Machine-learning estimates for known or invented materials (not first-principles results)

With ML-r²SCAN+rVV10, we obtain for CsNa₂LiBr₄ (R3m) a hole effective mass along the c axis of 5.9 m₀.

Calculations on Cs₂Li₄ReCl₁₀ (P2/c) with ML-r2SCAN yield a hole effective mass along the c axis of 6.4 m₀.

With ML-r²SCAN+rVV10, we obtain for TlYGeBr6 (P312) a hole effective mass along the c axis of 1.64 m₀.

Calculations on Ba₂LiRhH₆ (P-3m1) with ML-r2SCAN yield a hole effective mass along the c axis of 1.01 m₀.

Calculations on LuAgS₂ (P-3m1) with ML-r²SCAN+rVV10 yield a hole effective mass along the c axis of 0.61 m₀.

With ML-r2SCAN, we obtain for YGaTeO₆ (P312) a hole effective mass along the c axis of 3.9 m₀.

Calculations on Rb2MgZnP2 (P-4m2) with ML-r2SCAN yield a hole effective mass along the c axis of 8.5 m₀.

With ML-r²SCAN+U, we obtain for Ca₂NbV₇O₁₅ (I4/mmm) a hole effective mass along the c axis of 10.9 m₀.

With ML-r2SCAN, we obtain for SrLa₂O₄ (Pnma) a hole effective mass along the c axis of 4.3 m₀.

With ML-r²SCAN+rVV10, we obtain for YPS₃ (Pnma) a hole effective mass along the c axis of 4.0 m₀.

Calculations on FrIF4 (C2/c) with ML-r2SCAN yield a hole effective mass along the c axis of 7.6 m₀.

Calculations on KRbY₂O₄ (Pmn2₁) with ML-r2SCAN yield a hole effective mass along the c axis of 5.4 m₀.

Calculations on Hf6H6CoN8O4 (C2/c) with ML-r²SCAN+rVV10 yield a hole effective mass along the c axis of 4.4 m₀.

With ML-r²SCAN+rVV10, we obtain for Cs2PdAs2 (Cmcm) a hole effective mass along the c axis of 0.56 m₀.

With ML-r²SCAN+rVV10, we obtain for Ta9Po3Pb2SeBr23 (P3m1) a hole effective mass along the c axis of 7.2 m₀.

Calculations on La₃ScO₆ (Cmc2₁) with ML-r2SCAN yield a hole effective mass along the c axis of 3.0 m₀.

Calculations on Nd2Ti3O8Br2 (Pbcn) with ML-r2SCAN yield a hole effective mass along the c axis of 3.1 m₀.

With ML-r²SCAN+rVV10, we obtain for Rb₂CuAsH (P2₁/m) a hole effective mass along the c axis of 3.7 m₀.

With ML-r2SCAN, we obtain for Li2HAt (P4/nmm) a hole effective mass along the c axis of 1.06 m₀.

Calculations on MnZrCl₆ (R-3) with ML-r²SCAN+U+rVV10 yield a hole effective mass along the c axis of 8.3 m₀.

With ML-r²SCAN+rVV10, we obtain for Ba2AsI (R-3m) a hole effective mass along the c axis of 8.5 m₀.

With ML-r2SCAN, we obtain for Na2LiCrH6 (P-3m1) a hole effective mass along the c axis of 37 m₀.

Calculations on CsTbCdS3 (Cmcm) with ML-r²SCAN+rVV10 yield a hole effective mass along the c axis of 2.54 m₀.

Calculations on Ni₃WO₆ (R-3) with ML-r²SCAN+U yield a hole effective mass along the c axis of 9.1 m₀.

With ML-r2SCAN, we obtain for Li₃VTe₄ (Pmn2₁) a hole effective mass along the c axis of 1.17 m₀.

Calculations on Cs3Na3MgCdH10 (I4/mcm) with ML-r2SCAN yield a hole effective mass along the c axis of 1.17 m₀.

Calculations on Cs₂HgCoCl₆ (I4/mmm) with ML-r²SCAN+rVV10 yield a hole effective mass along the c axis of 1.19 m₀.

With ML-r2SCAN, we obtain for AgLuMo2O8 (P-3m1) a hole effective mass along the c axis of 11.6 m₀.

With ML-r²SCAN+rVV10, we obtain for Na₂UPdCl₅F₃ (C2/c) a hole effective mass along the c axis of 4.6 m₀.

With ML-r²SCAN+U, we obtain for zinc fluoride (P-1) a hole effective mass along the c axis of 4.2 m₀.

With ML-r²SCAN+rVV10, we obtain for CdGa₄As₄Se (R3m) a hole effective mass along the c axis of 2.91 m₀.

With ML-r²SCAN+rVV10, we obtain for SrPtSe₃ (Pnma) a hole effective mass along the c axis of 1.16 m₀.